Estimated by a model fitted to DFT

We ran surrogate HSE06 on Fe at a site normally held by Hf in the first coordination shell of the Cr_i defect in monoclinic HfO2 [P21/c] (remark: shallow levels aren't counted) and found that its E(+3/+2) − E_VBM is 0.95 eV.

We ran surrogate HSE06 on the Cl_O-F_i complex in α-Al2O3 (remark: shallow levels aren't counted) and found that its E(+1/0) − E_VBM is 1.4 eV.

When the Y_Zr-C_i complex in baddeleyite (ZrO2) is calculated with estimated HSE06 (remark: shallow levels aren't counted), the position of the -2/-3 level above the VBM is 3.86 eV.